Surrogate-model predictions for known or invented materials

| Crystal | Symmetry | System | Method | Remark | Result |
|---|---|---|---|---|---|
| monoclinic Ba2OBrF | C2/m | - | ML-r²SCAN+rVV10 | - | shear modulus G 12 GPa |
| tetragonal Sr4Ni3O9 | P4/mmm | interstitial hydrogen atom | an ML model of the study of a defect (r²SCAN, against HSE06's band edges) | further charges may be stable | mid-gap defect formation energy in the most favourable chemical-potential limit 0.1 eV |